Approximate values from a learned model for possibly hypothetical materials:

formula & symmetry & theory & maximum local magnetic moment [Bohr magnetons] \\
\hline
CrSAt & Pmmn & ML-r2SCAN+rVV10 & 2.81 \\
Sc9Nb9ZnCoCu8O45 & P-1 & ML-r²SCAN & 2.44 \\
Se6V3Ag11 & P1 & ML-r2SCAN+U & 2.38 \\
Nb2CuSi2 & P4/mbm & ML-r²SCAN & 0.259 \\